ML estimates for real and hypothetical materials:

ML-r²SCAN+rVV10 gives C6HF3N4 [P2_12_12_1] a density of states effective mass of holes of 12.5 m₀.